ordered Ga1.75Al0.25Se5 in No. 19 | ML-HSE06 | predicted band gap: 2.02 eV